Formula, Symmetry, Case, Method, Remark, Result
Cs8AlNi3I18F6, P-1, -, ML-PBEsol+U, -, ion-clamped dielectric constant 5.3
Sn, I41/amd, single chromium impurity atom, ML-DFT (r2SCAN), -, heat of solution ΔH_sol from the pure element 1.0 eV
Ta2Se–Bi2Se3 monolayer interface, -, -, ML-r²SCAN+rVV10, -, work per unit area to rigidly separate the interface 0.3 J m-2
Os(10-10)–PdS2 monolayer interface, -, -, ML-r²SCAN+rVV10, -, work per unit area to rigidly separate the interface 4.2 J m-2
Zn2WO5, C2/c, T/K = 300, ML-DFT (r2SCAN), -, kL (no isotope scattering) 2.3 W m-1 K-1
HfAl(131) slab, Cmcm, -, ML-DFT (r2SCAN), -, vacuum work function 4.1 eV
CoIn3, Pmm2, -, ML-hybrid DFT (HSE06), -, predicted band gap 0.0 eV
Er2Pd12As7, P-6, -, ML-DFT (r2SCAN), -, G 29 GPa
(SeF3)(BF4), Pnma, -, ML-r²SCAN+rVV10, -, conduction-band effective mass 4 m₀
FeSnBSe3O, Pm, -, ML-r²SCAN+rVV10, -, G 17 GPa
ErGa2 on Si(001), -, -, ML-r²SCAN with HSE06 band edges, this method failed a lab check; 4f levels left out, electron Schottky barrier 0.2 eV
Rb5H3Cl2, C2/m, -, ML-r²SCAN+rVV10, -, conduction-band effective mass 0.7 m₀
Ca4Y3S8, C2/m, -, ML-DFT (r2SCAN), -, predicted band gap 0.0 eV
La2Co2Ga, Cmmm, -, ML-DFT (r2SCAN), -, ωp 2.8 eV
LiSc5O8, C2, (110) surface, ML-DFT (r2SCAN), -, surface energy γ 1.2 J m-2
LaCaCrS4, Imma, -, ML-DFT (r2SCAN), -, conduction-band effective mass 1.0 m₀
Ta2Se–MoSi2N4 monolayer interface, -, -, ML-r²SCAN+rVV10, -, work per unit area to rigidly separate the interface 0.3 J m-2
Cu2CdSiSeS3, Cm, Cd-site Ca (Ca_Cd), ML-hybrid DFT (HSE06), further charges may be stable, ε(0/1-) − Ev 2.4 eV
"interface of Al0.375Ga0.625As0.3125P0.375Sb0.3125 with Ge1−xSnx (x = 0.09375), (110) orientation, at the in-plane lattice constant of Si0.25Sn0.75", -, -, ML-HSE06 with spin–orbit coupling, this method failed a lab check, barrier height for electrons going from the first layer to the second layer -0.7 eV
TlBa2O2I, P21/m, -, ML-r²SCAN+rVV10, -, formation enthalpy -2.2 eV atom⁻¹
Cs2BaNb2O7, C2/m, -, ML-DFT (r2SCAN), -, ion-clamped dielectric constant 4.2
crystalline OsRh/HfO2 interface, -, -, ML-DFT (r2SCAN), a learned potential made the glass; this method failed a lab check, effective metal work function 4.8 eV
CsRbTlAlS4, C2/c, -, ML-HSE06 with spin-orbit coupling, -, predicted band gap 2.6 eV
AgRh2W9, Imm2, (010) surface, ML-DFT (r2SCAN), -, surface energy γ 2.9 J m-2
Gd4O(112) slab, Cmce, -, ML-DFT (r2SCAN), -, vacuum work function 3.2 eV
AgZnGaS3, Cm, -, "ML-HSE06 with spin-orbit coupling where it matters, over all directions", -, conduction-band effective mass 0.21 m₀
KAuSe2, I-42d, -, ML-hybrid DFT (HSE06), -, predicted band gap 1.4 eV
cubic GaAs(110)/cubic BaSnO3(100) interface, -, -, ML-r²SCAN+rVV10 with HSE06 band edges, -, barrier height for holes going from the film to the substrate 2.4 eV
Li3Mg4Pa2N7, P63/mmc, -, ML-DFT (r2SCAN), -, conduction-band effective mass 2.4 m₀
NaSrSc6Ge2Te3S2(100) slab, Cm, -, ML-DFT (r2SCAN), -, surface energy γ 0.5 J m-2
Bi2GeS4, R3m, -, ML-r²SCAN+rVV10, -, conduction-band effective mass 0.3 m₀
Cd2OSe, Pna21, temperature: 300, ML-DFT (r2SCAN), -, direction-averaged phonon thermal conductivity of the isotopically pure crystal at 300 K from the Boltzmann transport equation with r2SCAN 2.3 W m-1 K-1